Within ML-r2SCAN, RbGeCl₃ (rubidium germanium trichloride) in #33 is found to have an electronic contribution to the dielectric constant of 3.18.

an orthorhombic AuSn₄ (010)/orthorhombic Mg₂SiO₄ (100) Schottky contact was studied in ML-r2SCAN+rVV10 with HSE06 band edges (remark: this method failed a lab check), where its Schottky barrier to the conduction band equals 3.49 eV.

PtPdTe₄ in #10 was studied in ML-r2SCAN, where its ρ(300 K) equals 27.8 micro-ohm cm.

Within ML-r2SCAN, the (001) surface plane of Ga₅Ni in #140 is found to have a work function φ of 4.39 eV.

Within ML-RPBE, the (111) surface of VRh12CuZn2 in I4/mmm is found to have an E_ads(N) from RPBE of -0.61 eV.

Within ML-r2SCAN+rVV10, C₁₄H₁₄CdCl₂N₂O in #2 is found to have an incompressibility of 14.8 GPa.

the junction between KₓNa₁₋ₓNbO₃ (x = 0.5) and LaScO₃, pseudomorphic on SrTiO₃(001) was studied in an ML model of a dielectric-dependent hybrid with spin–orbit coupling (remark: this method failed a lab check), where its valence band offset of K₀.₅Na₀.₅NbO₃ with respect to LaScO₃ equals -0.11 eV.

Within ML-r2SCAN, Mn₂BiSmSi₂O₁₀ in #5 is found to have a formation energy per atom of -2.61 eV atom⁻¹.

RhGe/diamond (110) was studied in ML-r2SCAN with HSE06 band edges (remark: this method failed a lab check), where its Schottky barrier to the conduction band equals 4.30 eV.

Within ML-r2SCAN, Mg3SnB6C6 in P2 is found to have a formation energy per atom of -0.19 eV atom⁻¹.

Within ML-r2SCAN+rVV10 with HSE06 band edges, Sn (100) on top of In₂O₃ (0001) (corundum type) is found to have a Schottky barrier to the conduction band of -0.49 eV.

Within ML-r2SCAN, BaTi on amorphous HfSiO4 (remark: a learned potential made the glass) is found to have an unrelaxed work of adhesion of 2.52 J/m^2.

Within ML-HSE06 on a learned potential's paths, Ca vacancy diffusion in TiCa₂O₄ in #139 (ion charge: 2, path: the easiest) is found to have a migration energy barrier of 1.07 eV.

A neutral vacant O site (Va_O) in CsPO₂F₂ (caesium difluorophosphate) in #62 (O-rich chemical potentials) was studied in ML-r2SCAN, where its ΔE_f equals 3.74 eV.

Within ML-r2SCAN+rVV10, P4132 Mo3Al2C(110) on P63/mmc Mg3BN3(10-10) (remark: this method failed a lab check) is found to have an interfacial work of separation of 2.05 J/m^2.

The (100) surface of HfTiAs in I4/mmm was studied in an ML model of the study of adsorption in HSE06 (starting from r2SCAN's structures), where its H adsorption energy (HSE06) equals -1.43 eV.